| formula | space group | functional | volume per atom [Å3/atom] |
|---|---|---|---|
| orthorhombic In3RuSi3 | Pnma, no. 62 | ML-r²SCAN | 20 |
| monoclinic AgInZrSe3 | P21/m, no. 11 | ML-r²SCAN+rVV10 | 25 |